| Compound | Functional | Remark | Young's modulus [GPa] |
|---|---|---|---|
| amorphous Si72La20W8 oxide | ML-r²SCAN+rVV10 | a learned potential made the glass | 60 |